Neural-network predictions for materials that may not exist (not simulated directly):

compound	symmetry	theory	ε$_{∞}$
CrSc$_{2}$Rb$_{3}$S$_{6}$	C2/m	ML-hybrid DFT (HSE06)	5.14